# Approximate values from a learned model for possibly hypothetical materials (not calculations)

According to ML-DFT (r2SCAN), tetragonal Zr₂NbSi (No. 123) has an atomic volume of 19 Å³/atom.